Surrogate-model predictions

ML-estimated r²SCAN+rVV10 run on cubic ZrB12(100)/M'-GdTaO4(001) (remark: this method failed a lab check: work of separation) finished: work of interfacial separation = 2.05 J/m^2
ML-estimated r²SCAN+rVV10 run on cubic YPt3(111)/rhombohedral B6P(0001) (remark: this method failed a lab check: work of separation) finished: work of interfacial separation = 4.01 J/m^2